Machine-learning estimates, not calculations

formula; functional; remark; work of separation W_sep [J m-2]
B20 PdGa(100) on fcc Pd(100); surrogate r2SCAN+rVV10; -; 3.4
tetragonal Bi2O2Se(112) on InSe(0001) [P63/mmc]; surrogate r2SCAN+rVV10; -; 0.3
P-3m1 HfTe2(0001) on Pnnm Bi2O2S(021); surrogate r2SCAN+rVV10; this method failed a lab check: work of separation; 0.3
hexagonal Ti5Si3(0001) on orthorhombic Cd2GeAs4(100); surrogate r2SCAN+rVV10; this method failed a lab check: work of separation; 2.7
tetragonal TlInTe2(110) on pyrochlore Gd2Ti2O7(110); surrogate r2SCAN+rVV10; -; 0.4
cubic ZrRh3(100) on hexagonal Pd2Ge(10-10); surrogate r2SCAN+rVV10; -; 3.8
cubic TaC(100) on β-Mn-type Mo3Al2C(100); surrogate r2SCAN+rVV10; -; 3.3
P6/mmm MgB2(10-11) on I-4 Zr3Te(110); surrogate r2SCAN+rVV10; -; 3.6
tetragonal AgAuF4(100) on cubic RuS2(100); surrogate r2SCAN+rVV10; -; 1
YVO4(110) (zircon type)/Cu3Au(111) interface; surrogate r2SCAN+rVV10; this method failed a lab check: a work of adhesion's change between two substrates; 0.7
bcc Na(110) on hexagonal InGaO3(10-10); surrogate r2SCAN+rVV10; this method failed a lab check: work of separation; 1.5
tetragonal Hf2Si(211) on rock-salt LaBi(100); surrogate r2SCAN+rVV10; -; 1.8
P6422 TaSi2(10-11) on P63mc CdS(10-10); surrogate r2SCAN+rVV10; this method failed a lab check: work of separation; 1.1
P63/mmc Mo2GaC(0001) on Pm-3m SrMg(110); surrogate r2SCAN+rVV10; -; 2.4
Imma BaAg2(011) on Pm-3m TmAu(100); surrogate r2SCAN+rVV10; -; 1.7
tetragonal PdHg(101) on trigonal Pr2O2S(0001); surrogate r2SCAN+rVV10; this method failed a lab check: work of separation; 0.8